# Properties predicted by machine learning for possibly hypothetical materials (not simulated directly)

Calculations on the point defect Sc_Rb in ordered Cs0.8Rb0.2Au (P4/mmm) with ML-r2SCAN with HSE06 band edges (remark: further charges may be stable) yield a transition level above valence band (0/-1) of 1.6 eV.
With ML-r2SCAN with HSE06 band edges, we obtain for the point defect B_S in KSnPS4 (P2_1/c) (remark: further charges may be stable) a transition level above valence band (0/-1) of 1.2 eV.
Calculations on H vacancy in LiCa2Si3O8(OH) (P-1) with ML-DFT-HSE06 (remark: further charges may be stable) yield a transition level above valence band (0/-1) of 1.6 eV.
Calculations on the point defect Gd_Zr in Ba6SrZr(BO3)6 (R-3) with ML-DFT-HSE06 (remark: further charges may be stable; 4f levels left out) yield a transition level above valence band (0/-1) of 0.6 eV.